Estimated by a model fitted to DFT

formula & functional & remark & work of separation per unit area [J m⁻²] \\
\hline
Pm-3m BaSnO3(110) on Pm-3m Sr3BiN(110) & ML-predicted r2SCAN+rVV10 & - & 1.3 \\
cubic HfRu(100)/orthorhombic AgCu2PS4(110) & ML-predicted r2SCAN+rVV10 & this method failed a lab check: work of separation & 2.9 \\